Estimated by a model fitted to DFT

crystal & space group & system & functional & result \\
\hline
wurtzite gallium nitride & P63mc & Se(N)–Zr(Ga) center & ML-estimated hybrid DFT (HSE06) & E_bind for neutral pair from neutral constituents (positive if bound) -0.68 eV \\
α-alumina & R-3c & Br(O)–Zr(Al) center & ML-predicted hybrid DFT (HSE06) & E_bind for (Br(O)–Zr(Al))[0] from Br(O)[+] + Zr(Al)[−] (positive if bound) 1.33 eV \\
baddeleyite-type hafnium oxide & - & F(i)–K(i) center & ML-hybrid DFT (HSE06) & E_bind for neutral pair from neutral constituents (positive if bound) 4.96 eV \\
tungstenite (tungsten disulfide) & P63/mmc & Cd(W)–Vac(S) center & surrogate hybrid DFT (HSE06) & E_bind for (Cd(W)–Vac(S))[3−] from Cd(W)[2−] + Vac(S)[−] (positive if bound) 0.49 eV \\
diamond cubic silicon & - & F(i)–Si(i) center & surrogate hybrid DFT (HSE06) & E_bind for (F(i)–Si(i))[+] from F(i)[+] + Si(i)[0] (positive if bound) 1.98 eV \\
CaF2 (calcium fluoride) & Fm-3m & Hf(Ca)–Zr(Ca) center & ML-hybrid DFT (HSE06) & E_bind for (Hf(Ca)–Zr(Ca))[2−] from Hf(Ca)[−] + Zr(Ca)[−] (positive if bound) 0.91 eV \\
beta-gallium oxide & - & Ta(Ga)–Ti(Ga) center & estimated hybrid DFT (HSE06) & E_bind for (Ta(Ga)–Ti(Ga))[0] from Ta(Ga)[0] + Ti(Ga)[0] (positive if bound) 0.08 eV \\
h-boron nitride & P63/mmc & B(i)–Cu(i) center & ML-estimated hybrid DFT (HSE06) & E_bind for (B(i)–Cu(i))[0] from B(i)[−] + Cu(i)[+] (positive if bound) 3.61 eV \\